Machine-learning estimates, not calculations

With ML-predicted r²SCAN+rVV10, we obtain for YNi2(110) deposited on VTc(110) a work of separation of 4.4 J/m².
With ML-predicted r²SCAN+rVV10, we obtain for FeCo(110) deposited on ScSi(010) a work of separation of 2.8 J/m².
With ML-predicted r²SCAN+rVV10, we obtain for P63/mmc TaS2(0001) on P42/mnm TaO2(101) a work of separation of 1.5 J/m².
Calculations on Fm-3m Pd(100) on Fm-3m Ar(100) with ML-predicted r²SCAN+rVV10 (remark: this method failed a lab check: work of separation) yield a work of separation of 0.2 J/m².
Calculations on Pt2B(0001) deposited on Ta2Ni(110) with ML-predicted r²SCAN+rVV10 yield a work of separation of 5.2 J/m².
Calculations on Pd3S(111) deposited on Ca2AsI(0001) with ML-predicted r²SCAN+rVV10 (remark: this method failed a lab check: work of separation) yield a work of separation of 0.8 J/m².
Calculations on Cu(100) deposited on Ni3Si(111) with ML-predicted r²SCAN+rVV10 yield a work of separation of 3.7 J/m².